Predictions of a model fitted to DFT for possibly hypothetical materials.

We ran ML-r2SCAN with HSE06 band edges on interstitial O in Lu6MoO12 [R-3] (in the growth that favours it most) (remark: further charges may be stable) and found that its formation energy ΔEf with the Fermi level at the center of the bandgap is 2.16 eV. When Ge vacancy in BeGa2Ge2O8 [Aea2] (in the growth that favours it most) is calculated with ML-r2SCAN with HSE06 band edges (remark: further charges may be stable), the formation energy ΔEf with the Fermi level at the center of the bandgap is 6.54 eV.